# Values estimated by a neural network

Formula & Space group & System & Theory & Remark & Result \\
\hline
Ga$_3$Co$_2$Ag$_5$Po$_4$Se$_6$ & P1, no. 1 & at a temperature of 300 K & ML-r²SCAN+rVV10 & - & lattice thermal conductivity without isotope scattering 0.46 W/(m·K) \\
SiS$_2$ & P4$_2$/nmc, no. 137 & substitutional phosphorus impurity at the silicon site & ML-hybrid DFT (HSE06) & further charges may be stable & E(0/-1) - E$_{VBM}$ 1.78 eV \\
YAl$_x$Lu$_{1-x}$O$_3$ (x = 0.25)–SrTiO$_3$ heterointerface (substrate: SrTiO$_3$(001)) & - & - & an ML model of a dielectric-dependent hybrid with spin–orbit coupling & this method failed a lab check & electron barrier from YAl$_{0.25}$Lu$_{0.75}$O$_3$ into SrTiO$_3$ -3.10 eV \\
Rh impurity in Pd at T = 800 K & - & - & ML-DFT (r2SCAN) & - & ΔG$_{seg}$ (bulk → GB) -0.11 eV \\
Pb$_4$TiO$_{10}$ & P$\bar{1}$, no. 2 & - & ML-DFT (r2SCAN) & - & bulk modulus B$_0$ 145 GPa \\
Ba$_3$W$_2$O$_9$ (11$\bar{2}$0)/MgF$_2$ (100) heterostructure, fit 2 & - & - & ML-r²SCAN+rVV10 with HSE06 band edges & - & hole barrier from Ba$_3$W$_2$O$_9$ into MgF$_2$ 4.22 eV \\
Al & I4$_1$/amd, no. 141 & isolated Ca impurity & ML-DFT (r2SCAN) & - & enthalpy of solution from the pure element 0.12 eV \\
LaIr5 on Si(001), with segregated Te & - & - & ML-r²SCAN with HSE06 band edges & this method failed a lab check & electron barrier height 0.41 eV \\
InGaAs$_2$ (001)–Y$_5$Ge$_3$ interface & - & - & ML-DFT (r2SCAN) & - & interfacial energy per unit area (γ$_{int}$) -1.08 J/m^2 \\
monoclinic AlIn₂TbS₆ & #15 & - & ML-r²SCAN+rVV10 & without LO-TO splitting & highest phonon wavenumber at q = 0 (without LO–TO splitting) 460 cm-1 \\
single-layer Bi$_2$Se$_3$ contacted by Cd (10$\bar{1}$0) & - & - & ML-r²SCAN+rVV10 & - & rigid work of separation 0.45 J/m^2 \\
SnGe$_3$Bi$_{12}$ & Pnma, no. 62 & - & ML-r²SCAN+rVV10 & - & bulk modulus B$_0$ 34.7 GPa \\